Surrogate-model predictions

Calculations on DyH<sub>2</sub>(111) [Fm-3m] on a RuAs<sub>2</sub>(001) [Pnnm] substrate with ML-estimated r2SCAN+rVV10 (remark: this method failed a lab check: work of separation) yield an ideal work of separation (W<sub>sep</sub>) of 2.4 J/m^2.
Calculations on Fm-3m Pb(111) on P63/mmc Ti2AlN(10-10) with ML-estimated r2SCAN+rVV10 yield an ideal work of separation (W<sub>sep</sub>) of 1.4 J/m^2.